Machine-learning estimates, not calculations

estimated r²SCAN+rVV10 run on osmium diphosphide (001) [Pnnm] on CsS (010) [Immm] finished: work of separation = 1.01 J/m^2
estimated r²SCAN+rVV10 run on SrGa₄ (112) [I4/mmm] on PaAs (100) [Fm3̄m] finished: work of separation = 1.28 J/m^2
estimated r²SCAN+rVV10 run on Co₂MnGa (110) [Fm3̄m] on magnesium aluminate (110) [Fd3̄m] (remark: this method failed a lab check: work of separation) finished: work of separation = 1.61 J/m^2
estimated r²SCAN+rVV10 run on Hf₃Si₂ (100) [P4/mbm] on bismuth ferrite (112̄0) [R3c] (remark: this method failed a lab check: work of separation) finished: work of separation = 3.75 J/m^2
estimated r²SCAN+rVV10 run on Ag₂BaGeS₄ (110) [I4̄2m] on sodium tetrafluoroaluminate (010) [Cmcm] finished: work of separation = 0.27 J/m^2
estimated r²SCAN+rVV10 run on R-3c Zr3O(10-11) on I-4 ZnAl2Se4(100) (remark: this method failed a lab check: work of separation) finished: work of separation = 1.77 J/m^2
estimated r²SCAN+rVV10 run on Ni₂In₃ (0001) [P3̄m1] on TiTc (100) [Pm3̄m] finished: work of separation = 3.2 J/m^2
estimated r²SCAN+rVV10 run on I4/mcm Ta2B(001) on Fm-3m NaCl(100) (remark: this method failed a lab check: work of separation) finished: work of separation = 0.42 J/m^2
estimated r²SCAN+rVV10 run on copper disulfide (100) [Pa3̄] on bismuth indate (110) [Pna2₁] (remark: this method failed a lab check: work of separation) finished: work of separation = 0.47 J/m^2
estimated r²SCAN+rVV10 run on C2/m NbAs2(001) on Fm-3m Mg2Sn(110) (remark: this method failed a lab check: work of separation) finished: work of separation = 1.76 J/m^2
estimated r²SCAN+rVV10 run on diniobium carbide (011) [Pnma] on Sr₃Sn₂O₇ (100) [Cmcm] (remark: this method failed a lab check: work of separation) finished: work of separation = 1.52 J/m^2
estimated r²SCAN+rVV10 run on AuSn₄ (010) [Ccce] on ScPt₃ (100) [Pm3̄m] finished: work of separation = 2.89 J/m^2
estimated r²SCAN+rVV10 run on P63/mmc Ti2InN(0001) on Fd-3m TiW(100) [bcc (100)] finished: work of separation = 3.83 J/m^2
estimated r²SCAN+rVV10 run on zirconium pentatelluride (010) [Cmcm] on Sr₂PdO₃ (001) [Immm] (remark: this method failed a lab check: work of separation) finished: work of separation = 0.37 J/m^2
estimated r²SCAN+rVV10 run on copper vanadium selenide (110) [P4̄3m] on silicon (100) [Fd3̄m] finished: work of separation = 1.13 J/m^2
estimated r²SCAN+rVV10 run on TaNi₂ (112) [I4/mmm] on IrGe₄ (101̄1) [P3₁21] finished: work of separation = 4.02 J/m^2
estimated r²SCAN+rVV10 run on lead selenide (110) [Fm3̄m] on magnesium germanide (110) [Fm3̄m] finished: work of separation = 1.2 J/m^2
estimated r²SCAN+rVV10 run on lutetium (101̄1) [P6₃/mmc] on titanium disilicide (021) [Cmcm] finished: work of separation = 3.29 J/m^2
estimated r²SCAN+rVV10 run on nickel monoboride (111) [Cmcm] on bismuth niobate (110) [Pnna] (remark: this method failed a lab check: work of separation) finished: work of separation = 1.25 J/m^2
estimated r²SCAN+rVV10 run on magnesium oxide (100) [Fm3̄m] on TaRuSb (110) [F4̄3m] finished: work of separation = 0.97 J/m^2
estimated r²SCAN+rVV10 run on Cmcm TiSi2(010) on R-3m TlBiS2(10-14) (remark: this method failed a lab check: work of separation) finished: work of separation = 1.79 J/m^2
estimated r²SCAN+rVV10 run on Pm-3m NiAl(110) on C2/m BaBiO3(111) (remark: this method failed a lab check: work of separation) finished: work of separation = 2.91 J/m^2
estimated r²SCAN+rVV10 run on P6422 TaSi2(0001) on R-3m As(0001) finished: work of separation = 1.3 J/m^2
estimated r²SCAN+rVV10 run on TbHg (100) [Pm3̄m] on Ta₅N₆ (0001) [P6₃/mcm] finished: work of separation = 3.32 J/m^2
estimated r²SCAN+rVV10 run on tantalum diarsenide (201̄) [C2/m] on CoGa (110) [Pm3̄m] finished: work of separation = 2.11 J/m^2
estimated r²SCAN+rVV10 run on Pm (0001) [P6₃/mmc] on cobalt digermanide (110) [Cmce] finished: work of separation = 3.45 J/m^2
estimated r²SCAN+rVV10 run on chrome carbide (001) [Pnma] on CZTS (100) [I4̄] (remark: this method failed a lab check: work of separation) finished: work of separation = 2.54 J/m^2
estimated r²SCAN+rVV10 run on lead (100) [Fm3̄m] on cesium lead fluoride (100) [Pm3̄m] (remark: this method failed a lab check: work of separation) finished: work of separation = 0.36 J/m^2
estimated r²SCAN+rVV10 run on zirconium trialuminide (001) [I4/mmm] on strontium fluoride (110) [Fm3̄m] (remark: this method failed a lab check: work of separation) finished: work of separation = 0.64 J/m^2
estimated r²SCAN+rVV10 run on Ti₃B₄ (001) [Immm] on Ca₃SiO (001) [Pnma] (remark: this method failed a lab check: work of separation) finished: work of separation = 0.93 J/m^2
estimated r²SCAN+rVV10 run on lanthanum scandate (001) [Pnma] on boron phosphide (110) [F4̄3m] finished: work of separation = 1.94 J/m^2
estimated r²SCAN+rVV10 run on YZn (110) [Pm3̄m] on lead (110) [Fm3̄m] finished: work of separation = 1.87 J/m^2